Estimates, from a fitted model

For each compound: ML-estimated band gap energy [eV]; ML-estimated ΔH_f [eV/atom]; ML-estimated incompressibility [GPa]; ML-estimated Debye temperature [kelvin]
GeSe4Tl4 = 1.41, -0.40, 19.3, 113
Cu2.06Cd0.102Zn0.918Ge0.57Si0.41Se4 = 1.59, -0.46, 69, 262
Cs2Te4Hg3 = 1.82, -0.61, 19.2, 110
Ba3Sb4Se9 = 1.26, -1.04, 29.0, 178
InTe0.95S0.05 = 0.44, -0.40, 30.6, 166
Cs2TcTeO6 = 2.82, -1.67, 22.4, 179
Cs3Sb1.53Bi0.47Cl9 = 2.83, -1.59, 14.1, 150
AgSbAs2Se6 = 1.28, -0.15, 29.8, 172
MnAg3SeS3 = 1.21, -0.31, 46.6, 175
LaSc6ZnInSe13 = 1.27, -1.68, 68, 259
CoCu2SiSe4 = 1.61, -0.39, 68, 260
Nd3SiAgS7 = 2.57, -1.76, 69, 288
Ca2Si0.6Ge0.4O4 = 5.92, -3.22, 103, 544
RbNd2OsO6 = 1.40, -2.62, 110, 327
monoclinic CsAsSO2 (space group P21/c) = 3.08, -1.38, 14.1, 167
Y2FeI0.06V0.94O6 = 1.05, -3.04, 169, 474